Surrogate-model predictions

zinc-blende InP, Ni_In substitution beside Be replacing an In atom | surrogate HSE06 (remark: shallow levels aren't counted) | energy of the -1/-2 transition above the valence band top 0.64 eV
SiGe, ordered as zinc blende (the real alloy is random), Be_Ge substitutional defect directly beside O at an interstitial site | ML-predicted HSE06 (remark: shallow levels aren't counted) | ε(0/-2) − E_V 0.05 eV
baddeleyite-type HfO2, Sr replacing a Hf atom paired with interstitial Be | ML-predicted HSE06 (remark: shallow levels aren't counted) | transition level above valence band (0/-2) 4.82 eV
diamond cubic Si (Fd-3m), zinc substituting for silicon next to a Fe_i interstitial | ML-HSE06 (remark: shallow levels aren't counted) | transition level above valence band (0/-1) 0.63 eV
hexagonal GaN, nearest-neighbour pair of an interstitial Cl atom and As substituting for N | ML-estimated HSE06 (remark: shallow levels aren't counted) | ε(0/-1) above the valence band maximum 2.57 eV
4H-SiC (P63mc), phosphorus on the carbon site next to a chromium atom at an interstitial site | estimated HSE06 (remark: shallow levels aren't counted) | transition level above valence band (+1/0) 2.52 eV
alpha-Al2O3 (R-3c), C_O-O_i complex | estimated HSE06 (remark: shallow levels aren't counted) | transition level above valence band (-1/-2) 5.37 eV
zinc-blende GaP, Sc replacing a Ga atom beside substitutional F on the P sublattice | surrogate HSE06 (remark: shallow levels aren't counted) | location of ε(+1/0) above the valence band edge 1.04 eV
Hf0.5Zr0.5O2 in hafnia's polar orthorhombic form, with Hf and Zr in alternate (001) planes, nearest-neighbor pair of a nitrogen interstitial and aluminum at a zirconium site | ML-predicted HSE06 (remark: shallow levels aren't counted) | +4/+2 thermodynamic level (from VBM) 1.18 eV
wurtzite AlN, Mg-on-Al substitution next to Mn on the Al sublattice | ML-estimated HSE06 (remark: shallow levels aren't counted) | transition level above valence band (-1/-2) 3.02 eV
B4 ZnO, Ta occupying one Zn site directly beside Ta occupying one Zn site | surrogate HSE06 (remark: shallow levels aren't counted) | energy of the +4/+3 transition above the valence band top 1.4 eV
2H-tungsten diselenide, H interstitial defect neighboring a vanadium interstitial defect | ML-predicted HSE (remark: shallow levels aren't counted) | (+1/0) thermodynamic transition level above the valence band edge 0.92 eV
α-quartz SiO2, Cd on Si's site next to a vacancy of Si | ML-estimated HSE06 (remark: shallow levels aren't counted) | ε(-4/-6) above the valence band maximum 6.26 eV
rutile SnO2 (P42/mnm), Ag on Sn's site next to interstitial vanadium (V, which isn't a vacancy) | ML-predicted DFT-HSE06 (remark: shallow levels aren't counted) | transition level above valence band (+1/0) 1.45 eV
β-Si3N4, C on Si's site next to Mg on Si's site | ML-predicted HSE06 (remark: shallow levels aren't counted) | energy of the +1/0 transition above the valence band top 0.38 eV
monoclinic ZrO2, H at an interstitial site with W on the Zr sublattice as its nearest neighbour | ML-predicted HSE06 (remark: shallow levels aren't counted) | transition level above valence band (+1/0) 3.62 eV
β-Ga2O3, As on O's site next to a vacancy of Ga | ML-estimated HSE06 (remark: shallow levels aren't counted) | energy of the -2/-3 transition above the valence band top 3.91 eV
C-type Y2O3, Ge in place of one Y atom next to a Cu atom at an interstitial site | ML-HSE06 (remark: shallow levels aren't counted) | thermodynamic charge transition level (-1/-2) from the valence band 4.77 eV
hexagonal La2O3 (P-3m1), nearest-neighbor pair of a Co interstitial and Zn in place of one La atom | estimated HSE06 (remark: shallow levels aren't counted) | -1/-2 charge-state transition energy above the VBM 4.62 eV
diamond, Mg occupying one C site next to an extra Cl atom between lattice sites | estimated HSE06 (remark: shallow levels aren't counted) | +1/0 thermodynamic level (from VBM) 1.97 eV